Estimates for ideal, clean interfaces

TiS2(0001) (P-3m1)/Th2N2Te(101) (I4/mmm) interface / ML-r²SCAN+rVV10 / W_sep 0.91 J/m2
Ir(111) in contact with NiSi(111) (MnP structure) / ML-r²SCAN+rVV10 (remark: this method has passed no lab check, and failed one on pairs that react) / W_sep 4.37 J/m2
Au(001) in contact with SrMoO3(110) (cubic perovskite structure) / ML-r²SCAN+rVV10 (remark: this method has passed no lab check, and failed one on pairs that react) / W_sep 1.42 J/m2
P63/m Nb3S4(10-10) on Pn-3m SiC2N4(110) / ML-r²SCAN+rVV10 (remark: this method failed a lab check: work of separation) / W_sep 0.94 J/m2